Surrogate-model predictions

| Formula | Method | Remark | Work of separation [J/m²] |
|---|---|---|---|
| trigonal ZrTe2 (0001) grown on tetragonal Rb2HgO2 (001) | ML-estimated r2SCAN+rVV10 | this method failed a lab check: work of separation | 0.26 |
| trigonal BeF2 (10-10) grown on hexagonal Na3Sb (0001) | ML-estimated r2SCAN+rVV10 | - | 0.74 |
| tetragonal CuMnAs (100) grown on trigonal CaIr2P2 (10-10) | ML-estimated r2SCAN+rVV10 | this method failed a lab check: work of separation | 1.93 |
| Ga (010)/B-type pentoxide-structured Ta2O5 (100) interface | ML-estimated r2SCAN+rVV10 | this method failed a lab check: a work of adhesion's change between two substrates | 0.67 |